ML-r2SCAN+rVV10 gives the (10-10) surface plane of SrZnSbH (P3m1, no. 156) a surface formation energy of 0.78 J m⁻².

ML-r²SCAN predicts that CrAgAl2 (Pmm2, no. 25) has a G of 54 GPa.

ML-r²SCAN gives WCu3 (P21) a G of 69 GPa.

ML-r²SCAN predicts that Zn5TiSbO6 (P-4m2, no. 115) has a G of 29.5 GPa.